Calculated results with some random noise added

Within approximate HSE06, the Mg_Al-V_O pair in α-Al2O3 is found to have a binding energy (positive if they attract) (Mg_Al(-1) + v_O(+1) → Mg_Al–v_O(0)) of 1.25 eV.